Machine-learning estimates, not calculations

Compound & Symmetry & Case & Functional & Diffusion barrier [eV] \\
\hline
SnO2 & P42/mnm & migration of interstitial platinum, rutile, charge 0 & ML-estimated HSE06 & 0.8 \\